Estimates, from a fitted model

# ML-estimated m_e* [m₀]; ML-estimated band gap [eV]; ML-estimated formation enthalpy [eV/atom]
Cd1.45Sc0.011In1.089Sn0.45O4: 0.197 2.90 -1.69
LiEuSe$_{2}$: 0.82 1.44 -1.79
SrBi$_{2}$Te$_{4}$O$_{12}$: 1.66 3.34 -1.44
AlS: 0.69 2.64 -1.22
FeCl$_{5}$ (#12): 9.3 2.03 -0.73
Ga$_{2}$SnSe$_{4}$ (#66): 0.385 1.84 -0.63
CoSb$_{2.99}$Te$_{0.01}$: 0.52 0.26 -0.17
LaSeCl (#186): 0.80 2.82 -2.50
Cs5ZrAs3 (P21/c): 0.52 1.24 -0.70
AuO: 0.75 1.09 -0.02
K$_{3}$DyCl$_{6}$: 2.78 6.35 -2.42
CdCN: 0.73 3.62 0.32
Zn3Cr6P4Se10S12: 1.65 1.38 -0.61
Cd0.23Co0.92In1.7Sn0.15O4: 0.281 2.66 -1.72
Cd$_{1.15}$In$_{1.666}$Sc$_{0.034}$Sn$_{0.15}$O$_{4}$: 0.223 3.19 -1.75
Sr$_{11}$Mn$_{4}$P$_{10}$: 0.64 1.11 -1.16
Sr(AlS$_{2}$)$_{2}$: 0.67 4.96 -1.74